Au₃NiY₄ (Pmm2) | ML-DFT-r2SCAN | bare plasma frequency ω_pl 3.7 eV
CrOHCl₂ (C2/c) | ML-r2SCAN+U | bulk elastic modulus 24 GPa
amorphous Ta45Y42Hf13 oxide | ML-r2SCAN+rVV10 (remark: a learned potential made the glass) | E 111 GPa
amorphous Si53Mg31Ta16 oxynitride with 10% N | an ML model of a learned potential | mass density 3.6 g cm⁻³
Cr on AlP(001) | ML-DFT-r2SCAN | γ_int 1.5 J/m^2
TaGe2O6 (P42/mnm) | ML-DFT-r2SCAN | bulk elastic modulus 239 GPa
bilayer Zr₅P₂Te₄ | ML-r2SCAN+rVV10 (remark: this method failed a lab check) | work of adhesion 0.38 J/m^2
TaWGdO₆ (P3̄1c) | ML-DFT-HSE06 | ε_∞ 4.7
Al0.1875Ga0.8125As/MgSe on GaAs(001) | ML-HSE06+SOC (remark: this method failed a lab check) | valence band lineup (Al₀.₁₈₇₅Ga₀.₈₁₂₅As measured from MgSe) 1.7 eV
HfLa₄CN₄ (R3̄m) | ML-DFT-r2SCAN | heat of formation -1.3 eV per atom
Nb₂La₂O₇Br₂ (C2/m) | ML-DFT-r2SCAN | heat of formation -3.1 eV per atom
NiBeCu₂Se₄ (I4̄) | ML-r2SCAN, quasi-harmonic to first order | direction-averaged linear expansion coefficient α_L(300 K) computed with the r2SCAN functional 8 ppm/°C